Neural-network predictions for known or invented materials (not simulated directly).

## Ta$_2$C(01$\bar{1}$1)/La$_4$Ti$_3$O$_{12}$(0001) interface
ML-r²SCAN+rVV10 with HSE06 band edges results
remark: this method failed a lab check
electron barrier height: 0.36 eV

## a-Zn$_{0.8}$Zr$_{0.2}$O$_{1.2}$/GaN gate stack
ML-r²SCAN with hybrid band edges results
remark: a learned potential made the glass; this method failed a lab check
CBO (Zn$_{0.8}$Zr$_{0.2}$O$_{1.2}$ relative to GaN): -0.05 eV

## MgAgPdF$_5$ (space group Imma, #74)
ML-r2SCAN results
predicted electronic band gap: 1.09 eV

## NbBiO4 (space group R3)
ML-r²SCANh results
predicted electronic band gap: 4.25 eV

## Sb$_{0.49}$Ge$_{0.33}$Se$_{0.18}$ glass
ML-r²SCAN with HSE06's shift results
remark: a learned potential made the glass; this method failed a lab check
predicted Tauc gap: 0.27 eV

## PSe (space group Pbcn, #60), C$_\text{Se}$, at the allowed chemical potentials that minimize its formation energy
ML-r²SCAN+rVV10 with HSE06 band edges results
remark: further charges may be stable
midgap formation energy: 2.65 eV

## Si$_{0.55}$Zr$_{0.45}$O$_2$ glass
ML-r2SCAN results
remark: a learned potential made the glass
static dielectric constant: 9.5

## MnCu6Zn2 (space group C2/m), (31-2) surface
ML-r2SCAN results
E$_{vac}$ − E$_F$: 4.67 eV

## P$_{0.37}$Zr$_{0.33}$Nb$_{0.3}$O$_{2.33}$ glass
ML-r²SCAN+rVV10 results
remark: a learned potential made the glass
Young's modulus E: 70 GPa

## LaSc$_{0.75}$Al$_{0.25}$O$_3$–YInO$_3$ heterointerface grown on AgNbO$_3$(001)
an ML model of a dielectric-dependent hybrid + spin-orbit coupling results
remark: this method failed a lab check
conduction band discontinuity ΔE$_c$ (positive if higher in YInO$_3$): -1.30 eV

## LiAl(SeO4)2 (space group C2/m)
ML-r2SCAN results
G: 41.1 GPa

## SO3 (space group P6322)
ML-r2SCAN results
electron effective mass m*: 0.63 m0